A fitted model's guesses for materials that may not exist (not calculations):

ML-r2SCAN meta-GGA run on ZrMg3O5 (space group P4/mbm, no. 127) finished: shear modulus = 80 GPa
ML-r2SCAN meta-GGA run on amorphous Y2O3-Ta2O5 (28 mol% Ta2O5, balance Y2O3) (remark: a learned potential made the glass) finished: static dielectric constant = 19.7
ML-r²SCAN with HSE06 band edges run on In6WO12 (space group R-3), P on O's site, in the growth that favours it most (remark: further charges may be stable) finished: formation energy with Fermi level in mid gap = 2.11 eV
ML-r²SCAN+rVV10 run on amorphous MgO-HfO2-Al2O3 (43.4 mol% HfO2 and 1 mol% Al2O3, balance MgO) (remark: a learned potential made the glass) finished: Young's modulus = 139 GPa
ML-PBE0 run on yttrium pyrogermanate (space group C2/m, no. 12) (remark: without LO-TO splitting) finished: highest zone-center phonon frequency = 947 cm-1
ML-r2SCAN meta-GGA run on Rb2AuPO4 (space group Cc) finished: mean electron effective mass = 1.00 m_e
ML-r2SCAN meta-GGA run on ZrCdTl2Se4(102) (space group I-42m, no. 121), from the bulk band edges finished: ionization energy = 5.40 eV
ML-HSE06 hybrid DFT run on PtCa4O6(21-31) (space group R-3c, no. 167), from the bulk band edges finished: ionization energy = 4.91 eV
ML-r²SCAN+rVV10 run on interface between Pb(111) and Si-ended La2SiO5(010) (X1 oxyorthosilicate type) (remark: this method failed a lab check) finished: work of separation = 0.45 J/m²
an ML model of a dielectric-dependent hybrid + spin-orbit coupling run on β-(AlxGa1−x)2O3 (x = 0.75)/β-Al0.25In0.5Ga1.25O3, pseudomorphic on β-Al0.5In0.5GaO3(010) (remark: this method failed a lab check) finished: hole barrier from the first layer into the second = -0.23 eV
ML-r²SCAN+rVV10 run on amorphous As32Ge21Ti47 (remark: a learned potential made the glass) finished: Young's modulus = 97 GPa
ML-r²SCAN+rVV10 on a learned potential's paths run on Nb2Ge3Pb2O13 (space group P4_122, no. 91), vacancy-mediated oxygen self-diffusion, ion charge: -2, path: the easiest finished: migration barrier = 0.83 eV
ML-r²SCAN+rVV10 run on NbPd2N2 (space group P-3, no. 147) finished: formation energy = -0.45 eV/atom
ML-r2SCAN meta-GGA run on ZnIrNiSr(11-20) (space group R3m, no. 160) finished: work function = 3.43 eV
ML-r2SCAN meta-GGA run on Ni4YCa (space group F-43m, no. 216) finished: plasma frequency = 3.54 eV
ML-HSE06 on a learned potential's paths run on barium metatantalate (space group Pbam, no. 55), vacancy-mediated oxygen self-diffusion, ion charge: -2, path: the easiest finished: migration barrier = 0.61 eV
ML-r2SCAN meta-GGA run on PdEr4Te3 (space group I-4m2, no. 119) finished: bulk modulus = 67 GPa
ML-r²SCAN+rVV10 with HSE06 band edges run on Pt(111)/1L-arsenene junction (remark: this method failed a lab check) finished: electron barrier = 0.91 eV
ML-r²SCAN+rVV10 run on amorphous HfO2-ZrO2-La2O3 (42.9 mol% ZrO2 and 13 mol% La2O3, balance HfO2) (remark: a learned potential made the glass) finished: Young's modulus = 123 GPa
ML-r²SCAN+rVV10 with HSE06 band edges run on cubic CaF2(111)/rhombohedral CsGeI3(11-20) heterojunction, fit 2 finished: valence offset (film less substrate) = -4.40 eV
ML-r2SCAN meta-GGA run on amorphous ZnO-TiO2-SiO2-La2O3 (31.8 mol% TiO2, 9.2 mol% SiO2 and 2.6 mol% La2O3, balance ZnO) (remark: a learned potential made the glass) finished: static dielectric constant = 17.4
ML-HSE06 hybrid DFT run on AuYBaSe2S(010) (space group Cmcm, no. 63), from the bulk band edges finished: ionization energy = 3.22 eV
ML-r2SCAN meta-GGA run on SnPm2S5 (space group Pbam, no. 55), temperature: 300 K finished: isotopically pure lattice thermal conductivity = 3.15 W/(m K)
ML-HSE06 hybrid DFT run on WHfAu3 (space group P-3m1) finished: predicted band gap = 0.00 eV
ML-r²SCAN+rVV10 with HSE06 band edges run on In(101) on SnO2(100) (rutile structure) finished: electron barrier = -0.67 eV
ML-r²SCAN+rVV10 with HSE06 band edges run on Ag(111)/1L-PtS2 junction (remark: this method failed a lab check) finished: electron barrier = 0.81 eV
ML-r²SCAN+rVV10 run on InCdAsS (space group P3m1, no. 156) (remark: without LO-TO splitting) finished: highest zone-center phonon frequency = 279 cm-1
ML-r2SCAN meta-GGA run on Zr3Si2(101) (space group C2/m, no. 12) finished: surface energy = 1.96 J/m2
ML-r2SCAN meta-GGA run on Fe6ReTb2(011) (space group Pbam, no. 55) finished: surface energy = 1.91 J/m2
ML-r2SCAN meta-GGA run on Ba12Ru4Ce (space group Im-3, no. 204) (remark: without LO-TO splitting) finished: highest zone-center phonon frequency = 151 cm-1
ML-HSE06 + spin-orbit coupling run on ZnxCd1−xSe (x = 0.3125)/CdTe, pseudomorphic on CdSe0.125Te0.875(001) (remark: this method failed a lab check) finished: electron barrier from the first layer into the second = 0.63 eV
ML-r²SCAN+rVV10 run on Mg12Li4Na2Rb3P11 (space group P2/c, no. 13) finished: predicted band gap = 1.90 eV